Estimated by a model fitted to DFT

Q: What does ML-HSE give for Si on the Ga site neighboring Y on the Ga site in wurtzite GaN?
A: The binding energy of the complex (Fermi energy at the valence band edge, positive = bound) is 0.14 eV.

Q: What does ML-estimated r²SCAN give for Nb(i) migration in bulk 2H-WSe2 [P6_3/mmc, No. 194] (q = +1)?
A: The migration barrier is 1.44 eV.

Q: What does ML-predicted HSE give for substitutional Bi neighboring the Cu interstitial in Si-I?
A: The binding energy of the complex (Bi(Si)• + Cu(i)• -> (Bi(Si)–Cu(i))••, positive = bound) is -0.39 eV.

Q: What does surrogate HSE give for I on the O site neighboring Li on the Ga site in beta-Ga2O3?
A: The binding energy of the complex (I(O)••• + Li(Ga)• -> (I(O)–Li(Ga))••••, positive = bound) is 4.25 eV.